1. BaAuTbTe2Se [Cmcm]: ML-r2SCAN+rVV10 hole effective mass mh* 0.43 mₑ
2. La3Y2Ga3O12 [Ia-3d], O migration by the vacancy mechanism, charge: -2, path: the easiest: ML-r2SCAN on a learned potential's paths activation energy for migration 0.71 eV
3. Ni2In3 on top of diamond(001): ML-r2SCAN with HSE06 band edges (remark: this method failed a lab check) n-SBH 4.44 eV
4. TiCu6Zn2Ga4 [P4/mmm]: ML-r²SCAN bulk modulus B 131 GPa
5. Ti4W5Re3Au3 [I4mm]: ML-r²SCAN unscreened plasma frequency 3.27 eV
6. tetragonal BaO2(001) with a hexagonal Pm(0001) overlayer: ML-r2SCAN+rVV10 with HSE06 band edges (remark: this method failed a lab check; 4f levels left out) n-SBH 0.91 eV
7. amorphous 53.4Ta2O5–16.1In2O3–30.5SiO2 (mol%): ML-r2SCAN+rVV10 (remark: a learned potential made the glass) density 6.57 g/cm^3
8. amorphous Te60Bi40 oxide: ML-r2SCAN with HSE06's shift (remark: a learned potential made the glass; this method failed a lab check) estimated Tauc gap 3.54 eV
9. C4H11InBIN2 [P-1]: ML-HSE estimated Eg 4.41 eV
10. Ac9Y3Zn12Bi4 [P6_3/m]: ML-r²SCAN unscreened plasma frequency 1.75 eV
11. Ta in the Ni matrix (T = 400 K): ML-r²SCAN grain boundary segregation free energy -0.52 eV
12. ZnGeMoPd3 [P4/mmm]: ML-r²SCAN unscreened plasma frequency 4.88 eV
13. La2Er2LuGaC3 [P4/mmm], (1 1 1) surface plane: an ML model of the study of adsorption in HSE06+D4 (starting from r2SCAN's structures) ΔE_H* (HSE06+D4) -1.24 eV
14. ZnNiSi2 [Cmcm], (1 3 1) surface plane: ML-RPBE Ead of H using RPBE -0.11 eV
15. Ba5Ta6C2O25 [R-3], (0001) surface plane, from the bulk band edges: ML-HSE ionization energy 6.25 eV
16. Zr5Sn3 [P63/mcm]: ML-GGA-PBEsol bulk modulus B 116 GPa